ML-r²SCAN gives the ScRh3As2 (110) surface (Imma) a surface energy of 1.26 J/m2.
ML-RPBE predicts that the (10-3) surface of La5Ta10Ga3Ru2 (Pm) has a RPBE-calculated hydrogen adsorption energy ΔE_H* of -0.97 eV.